All values below are estimates from a machine-learned model of what the named method would give, not calculations or measurements. Some random noise has been added.

We consider the H interstitial placed at the HfN-on-Si (110) interface (remark: an idealized interface), for which the ML-estimated r²SCAN energy of segregation (dopant at the optimal interface site minus dopant in the semiconductor) is about -1.17 eV.
When an interstitial H atom at the junction of NbSi₂ and Ge (110) (remark: an idealized interface) is treated with ML-estimated r²SCAN, the dopant segregation energy (positive if the dopant prefers the semiconductor interior to every interface site) is -1.6 eV.
ML-estimated r²SCAN predicts the segregation energy (energy change on moving the dopant from inside the semiconductor to its most stable interface site) for interstitial Ag at the plane of contact between VN (rock salt) and Si (110) (remark: an idealized interface) to be -1.0 eV.
At the ML-estimated r²SCAN level, the segregation energy per atom (most stable interface position minus a position inside the semiconductor) for an extra S atom between lattice sites at the plane of contact between CoSi (FeSi type) and Ge (100) (remark: an idealized interface) is -2.7 eV.
The ML-estimated r²SCAN prediction for the segregation energy (negative when the best interface site is more stable than a site inside the semiconductor) of the Zr_i defect at the SiGe (110) face beneath a layer of Yb (remark: an idealized interface) is -0.8 eV.
Using ML-estimated r²SCAN, we find that the dopant segregation energy for Sn occupying one Ge site at the interface of Ge (110) with an overlayer of Sb (remark: an idealized interface) is about -0.1 eV.
The value we adopt for the ML-estimated r²SCAN best-site segregation energy of a substitutional Sb atom in the interfacial region of RuO₂ (rutile type)/Si (110) (remark: an idealized interface) is about -0.2 eV.
Based on ML-estimated r²SCAN, the interface segregation energy (lowest-energy interface site minus semiconductor bulk site) for one Zr atom in an interstitial position at the Cd/Si (111) interface (remark: an idealized interface) is estimated at about -1.8 eV.
Entry for the HfGa₃ (relaxed from COD 1522705)/Si (110) heterointerface hosting substitutional Be on the Si site (remark: an idealized interface): ML-estimated r²SCAN dopant segregation energy (positive if the dopant prefers the semiconductor interior to every interface site) = -1.5 eV.
If you need the interface segregation energy for amorphous Al₂Mg₂O₅ on Si (100) with an extra Sc atom between lattice sites at the interface (remark: an idealized interface; a learned potential made the glass), ML-estimated r²SCAN gives about -1.8 eV.
For TaC on Ge (110) with Be on a host lattice site at the interface (remark: an idealized interface), the dopant segregation energy expected from ML-estimated r²SCAN is -0.58 eV.
[ML-estimated r²SCAN] The segregation energy (final minus initial energy as the dopant leaves the semiconductor interior for the best interface site) for an interstitial O atom at the interface of NbGe₂ (CrSi2 type) on Si (100) (remark: an idealized interface) is -0.5 eV.
The ML-estimated r²SCAN data give the interface segregation energy (referenced to the dopant inside the semiconductor, negative if the best interface site attracts it) for the LaNi₃/Si (111) heterointerface hosting one Zn atom in an interstitial position (remark: an idealized interface) as -1.97 eV.
Density functional theory with ML-estimated r²SCAN puts the dopant segregation energy (positive if the dopant prefers the semiconductor interior to every interface site) for B at a site normally held by Ge at the NiGa (CsCl type)/Ge (100) interface (remark: an idealized interface) at -0.92 eV.
With exchange and correlation described by ML-estimated r²SCAN, the dopant segregation energy for B on a host lattice site at the interface that Ge (110) forms with Ru₂Si (remark: an idealized interface) is -0.7 eV.
The predicted segregation energy (negative when the best interface site is more stable than a site inside the semiconductor) for an interface between Re and SiGe (100) containing Ga on a host lattice site (remark: an idealized interface), using ML-estimated r²SCAN, is -0.6 eV.
At the ML-estimated r²SCAN level, the segregation energy for an interface between Ni₃Ge and Si (110) containing an extra N atom between lattice sites (remark: an idealized interface) is -2.17 eV.
